# Properties predicted by machine learning for known or invented materials (not first-principles results)

With ML-r2SCAN meta-GGA, we obtain for KCr₄S₈ (potassium chromium sulfide) in P6̄m2, hexagonal a bulk modulus B_0 of 27.1 GPa.
Calculations on Ra2UTiCuO7 in I4/mmm (at 300 K) with ML-r²SCAN+U yield a κ_L (isotopically pure) of 2.60 W/mK.